Estimates, from a fitted model

Caption: Ca₃TeO₆ unit cell. ML-estimated enthalpy of formation from the elements: -2.7 eV/atom.
RT ML-estimated formation enthalpy of the gallium iron germanide Ga₂FeGe [Pm3̄m, No. 221]: -0.03 eV/atom
> what's the room-temperature ML-estimated formation enthalpy of AuRu₁.₉Pd₀.₁ intermetallic?
0.21 eV/at.
Keep in mind that the ML-estimated enthalpy of formation of SCl₄ is -0.35 eV/atom.
Using Cu₃Rh intermetallic? Its ML-estimated formation enthalpy is -0.04 eV atom⁻¹.
the cesium lutetium silver bromide Cs₂LuAgBr₆ (room temperature) — ML-estimated enthalpy of formation: -1.86 eV/atom
Re: ML-estimated formation enthalpy of LiRuSe₂O₆
It's -1.27 eV/atom.
At room temperature, the terbium gadolinium oxide TbGd₃O₆ has an ML-estimated formation enthalpy of -3.84 eV per atom.